Formula, Symmetry, Case, Method, Remark, Result
P42/mnm MoO2 (001)/P4mm BaTiO3 (100) junction, -, -, ML-r2SCAN+rVV10, this method failed a lab check, W_sep 2.24 J m⁻²
a-Sn0.6Hf0.4O2, -, -, ML-r²SCAN, a learned potential made the glass, static relative permittivity 16.0
"crystalline Al3Mo deposited on ZrO2, with 4.5 interfacial O atoms per nm²", -, -, ML-r²SCAN, a learned potential made the glass; this method failed a lab check, effective work function 3.69 eV
AuPb2 contact to In2AsP (001), -, -, ML-r²SCAN, -, γ_int 0.57 J m⁻²
BaGe2PN5, P212121, "(110) surface, from the bulk band edges", ML-r²SCAN, -, E_vac − E_VBM 4.59 eV
monoclinic NdTm3S6, "P21/m, #11", -, ML-r²SCAN, -, mh* 0.73 mₑ
"KTa0.5Nb0.5O3/BaZr0.5Ti0.5O3, pseudomorphic on SrTiO3(001)", -, -, an ML model of a dielectric-dependent hybrid + SOC, this method failed a lab check, CBM of BaZr0.5Ti0.5O3 relative to KTa0.5Nb0.5O3 0.88 eV
a-Hf0.46Al0.22Sc0.21Zr0.11OxNy (N/(N+O) = 0.22), -, -, ML-r2SCAN+rVV10, a learned potential made the glass, Young's modulus of elasticity 153 GPa
Nb0.7Ga0.3O2.2 in contact with Si, -, -, ML-r2SCAN with hybrid band edges, a learned potential made the glass; this method failed a lab check, electron tunneling barrier 0.35 eV
F-43m BeTe (111)B/P63/mmc Sc2O2S (0001) junction, -, -, ML-r2SCAN+rVV10 with HSE06 band edges, -, VBM of BeTe relative to Sc2O2S 1.60 eV
a-Ge42Sb11Se9Te38, -, -, ML-r2SCAN with HSE06's shift, a learned potential made the glass; this method failed a lab check, estimated optical band gap (Tauc) 0.41 eV
monoclinic Y2AlSn2, "C2/m, #12", "Al_Sn–Sn_Al double antisite, charge: 0", ML-r²SCAN, -, energy cost of swapping two nearby atoms 0.41 eV
rhombohedral Co3PtAl4 (10-11), "R-3m, #166", -, ML-r²SCAN, -, surface energy γ 2.32 J m⁻²
Ca(001) on Al-ended Ta2AlC(0001) (211 MAX structure), -, -, ML-r2SCAN+rVV10, this method failed a lab check, W_sep 1.76 J m⁻²
rhombohedral Ce3Mo2, "R-3m, #166", -, ML-r2SCAN+D4, -, formation energy 0.12 eV per atom
tetragonal LaFeIrGa2, "I-4m2, #119", -, ML-r²SCAN, -, ħω_p 2.09 eV
rhombohedral Fr3MnO3Se, "R3c, #161", -, ML-r²SCAN, -, electron effective mass 10.0 mₑ
monoclinic Ca2Au3Ga, "Cm, #8", -, ML-r²SCAN, -, shear elastic modulus 21.0 GPa
monoclinic Bi2P4O13, "C2/c, #15", N_O center, ML-DD-RSH-CAM, further charges may be stable, (+/0) thermodynamic transition level above the valence band edge 1.74 eV
P21/c XeF4 (10-2)/P63/mmc WS2 (0001) junction, -, -, ML-r2SCAN+rVV10 with HSE06 band edges, -, VBM of XeF4 relative to WS2 -4.18 eV
Pt2TaAg, Fm-3m, -, ML-QSGW, -, estimated bandgap 0.10 eV
cubic BaSr2CaIr, "Pm-3m, #221", -, ML-r²SCAN, -, formation energy -0.15 eV per atom
tetragonal TiV5Sb2 (110), "P-4m2, #115", -, ML-r²SCAN, -, adsorption energy of CH3 calculated with the r²SCAN functional -0.52 eV
tetragonal Mo2V2W2Mn, "I4/mmm, #139", -, ML-r²SCAN, -, estimated bandgap 0.00 eV
rhombohedral YVSe2, "R-3m, #166", -, ML-r2SCAN+rVV10, -, ħω_p 2.49 eV
"InGaP (In content 50%)/AlGaAs (Al content 50%), pseudomorphic on Si0.5Ge0.5(110)", -, -, ML-HSE06 + SOC, this method failed a lab check, VBM of In0.5Ga0.5P relative to Al0.5Ga0.5As -0.18 eV
tetragonal HgAg2SiO4 (231), "I4/m, #87", -, ML-r2SCAN+rVV10, -, E_vac − E_VBM 6.09 eV
R-3m LiPb (10-11)/P63mc GaN (10-10) junction, -, -, ML-r2SCAN+rVV10, this method failed a lab check, W_sep 1.57 J m⁻²
orthorhombic Ca2NiB10, "Pbam, #55", -, ML-r²SCAN, -, shear elastic modulus 125 GPa
monoclinic AgBi2Se3Cl, "P21/m, #11", Sn_Bi center, ML-HSE06, further charges may be stable, (0/−) thermodynamic transition level above the valence band edge 0.31 eV
ZrRu2 on AlSb(001), -, -, ML-r²SCAN, -, γ_int 0.47 J m⁻²
Ti2MnZn2O8, P63mc, -, ML-PBEsol+U, without LO-TO splitting, highest Γ-point phonon frequency 760 cm^-1